# Neural-network predictions for materials that may not exist (not first-principles results)

With ML-r²SCAN, we obtain for Ba2PdPt4Sn3 [P-4m2] a plasma energy of 3.96 eV. Calculations on P-1 Bi4O7(010) on Fm-3m ThSi(100) with ML-r2SCAN+rVV10 with HSE06 band edges yield a valence band offset Ev(Bi4O7) − Ev(ThSi) of -1.49 eV. With ML-r2SCAN with HSE06 band edges, we obtain for the interface between ScIr and SiGe (110) (remark: this method failed a lab check) a φBn of 0.50 eV. Calculations on SMoO6 [P-1, #2] with ML-r²SCAN yield an εs of 18.3. Calculations on Be2(BO3)(OH)·H2O [P1, #1] with ML-HSE yield an estimated bandgap energy of 7.46 eV. With ML-r2SCAN+U, we obtain for SrLi6Fe10GeO19 [R3] a bulk modulus B of 137 GPa. Calculations on Pm_Sr in Sr3O4 (strontium oxide) [P2_1/c, #14] with an ML model of the study of a defect (r2SCAN+rVV10, against HSE06's band edges) (remark: further charges may be stable) yield an E_form (mid-gap Fermi level, growth conditions favoring the defect) of -0.18 eV. Calculations on the PbSnO3/KTa0.5Nb0.5O3 heterojunction, pseudomorphic on Ba0.5Pb0.5Sn0.5Ti0.5O3(001) with an ML model of a dielectric-dependent hybrid + spin-orbit coupling (remark: this method failed a lab check) yield a valence band offset Ev(PbSnO3) − Ev(KTa0.5Nb0.5O3) of 0.38 eV. With ML-r2SCAN+U, we obtain for the (001) surface plane of Zn3Fe4Mo6O24 (zinc iron molybdenum oxide) [P-1, #2] an ionisation energy of 5.17 eV. Calculations on amorphous germanium-antimony-sulfur (21 at.% Ge, 8 at.% Sb and 71 at.% S) with ML-r2SCAN+D3 (remark: a learned potential made the glass) yield an estimated band gap excluding tail states of 2.28 eV. With ML-r2SCAN+rVV10, we obtain for TlHoSe2 (thallium holmium selenide) [R-3m, #166] (remark: 4f levels left out) an estimated bandgap energy of 1.37 eV. Calculations on RhTe (10-10) grown on cubic Nd2S3 (110) with ML-r2SCAN+rVV10 (remark: this method failed a lab check) yield an interface separation energy of 0.62 J/m^2. Calculations on a-W24.3Y3.3Al2.4O46.9N23.1 with ML-r2SCAN+rVV10 (remark: a learned potential made the glass) yield a material density of 6.94 g/cm³. Calculations on the Ag-Hf compound Ag5Hf7 [Immm, #71] with ML-r²SCAN yield an estimated bandgap energy of 0.00 eV. Calculations on BeGa4P4Se [Imm2] with ML-r2SCAN+rVV10 yield a directionally averaged lattice thermal conductivity κl at room temperature for a monoisotopic composition (Peierls–Boltzmann equation, r2SCAN) of 40 W m⁻¹ K⁻¹. Calculations on N_Se in Hg2CdZnSe4 (mercury cadmium zinc selenide) [P-6, #174] (at the defect's most favorable μ limit) with ML-r2SCAN with HSE06 band edges (remark: further charges may be stable) yield an energy of defect formation with the Fermi level at the gap centre of 3.84 eV.